| Compound | Space group | Case | Functional | Remark | Result |
|---|---|---|---|---|---|
| CrMg3Cu4 | P4/mmm | - | ML-r2SCAN meta-GGA | - | G 43.4 GPa |
| Hg2Sc2Zr2P3 | P-3m1 | - | ML-r2SCAN meta-GGA | - | estimated bandgap 0.00 eV |
| Eu3OsO7 | Cmcm | point defect V_O (q = 0), O-rich chemical potentials | ML-r2SCAN meta-GGA | - | ΔEf 2.96 eV |
| amorphous SiO2–HfO2 dielectric stack whose Ge–Sm–O interlayer contains 10.9×10¹⁴ cations per square centimetre (50% Ge and 50% Sm) | - | - | ML-r2SCAN meta-GGA | a learned potential made the glass; this method failed a lab check; the HfO2 is largely crystalline | threshold-voltage change (ΔVTH) -0.263 V |
| C16H8O8Th | C2/c | - | ML-DD-r²SCANH with spin-orbit coupling | - | estimated bandgap 5.33 eV |
| InGaP2(110)/Os interface | - | - | ML-r2SCAN meta-GGA | - | interface energy 1.58 J m⁻² |
| FrHgSnSe3 | P21/c | (111) surface | ML-r²SCAN+rVV10 | - | IP 4.81 eV |
| amorphous B0.34Hf0.3Mg0.22Si0.14O1.61 | - | - | ML-r²SCAN+rVV10 | a learned potential made the glass | mass density (ρ) 4.95 g/cm^3 |